Estimated by a model fitted to DFT

ML-estimated r2SCAN+rVV10 gives V3B2 (100) covered by TmIn3 (100) an ideal work of separation (W_sep) of 3.27 J m⁻².
ML-estimated r2SCAN+rVV10 gives BaMg2Bi2 (10-11) covered by FeCo (110) (remark: this method failed a lab check: work of separation) an ideal work of separation (W_sep) of 1.55 J m⁻².
ML-estimated r2SCAN+rVV10 predicts that K2UO4 (001) covered by Ag2F (01-11) (remark: this method failed a lab check: work of separation) has an ideal work of separation (W_sep) of 0.48 J m⁻².
ML-estimated r2SCAN+rVV10 gives AlN (0001)A covered by Mg (10-10) (remark: this method failed a lab check: work of separation) an ideal work of separation (W_sep) of 2.86 J m⁻².